ML-r2SCAN+rVV10 with HSE06 band edges gives Fm-3m TaN(100) deposited on P-4m2 InGaSb<sub>2</sub>(100) [zincblende (110)] (remark: this method failed a lab check) a φ<sub>Bn</sub> of 0.17 eV.
ML-r2SCAN predicts that In<sub>3</sub>PdSr<sub>4</sub> (Pmm2, #25) has a modulus of elasticity in shear of 14.4 GPa.
ML-r2SCAN predicts that Ga<sub>6</sub>ZnCa<sub>2</sub>O<sub>12</sub> (R-3, #148) has an electron band mass of 0.31 m_e.
ML-HSE06 gives CsClO4 (P4/nmm) an estimated E<sub>gap</sub> of 7.71 eV.
ML-r2SCAN gives a crystalline Si<sub>3</sub>WC<sub>4</sub>/a-Al<sub>2</sub>O<sub>3</sub> gate stack (remark: a learned potential made the glass; this method failed a lab check) an effective work function of 4.13 eV.
ML-r2SCAN+rVV10 predicts that Pd<sub>3</sub>Ti<sub>5</sub> (P4/mmm, #123) has an E<sub>f</sub> of -0.47 eV/atom.
ML-r2SCAN gives Ga<sub>4</sub>Ca<sub>3</sub>S<sub>9</sub> (P-1, #2) a low-frequency dielectric constant of 12.3.
ML-r2SCAN+rVV10 predicts that Cu<sub>2</sub>CaSe<sub>2</sub> (P-3m1, #164) has an electron band mass of 0.163 m_e.